Rough figures, taken from calculations and perturbed at random.

Here the complex binding energy (neutral defects, energy released on pairing) for nitrogen substituting for arsenic complexed with antisite gallium on the arsenic sublattice in ZB gallium(III) arsenide is given by approximate HSE06 as about 0.1 eV.
Evaluating the upper-bound migration barrier for 3D percolation for Hᵢ diffusion in carborundum (#186, 4H, charge state -1) with approximate r2SCAN gives 2.6 eV.
Note that the approximate r2SCAN segregation energy from bulk Si for Be substituting for Ge or Si at the Ge/Si(110) heterointerface (1.59×10¹⁴ per cm²) is about -1.1 eV.
The value we adopt for the approximate r2SCAN ΔE_m for migration in the (0 0 1) plane of Bᵢ diffusion in InGaAs₂ (#115, ordered zinc-blende, charge state +1) is 1.04 eV.
For a SnSe₂/HfNBr van der Waals heterostructure, we find the approximate r2SCAN+rVV10 with HSE06 band edges CBO (SnSe₂ − HfNBr) to be about -0.5 eV.
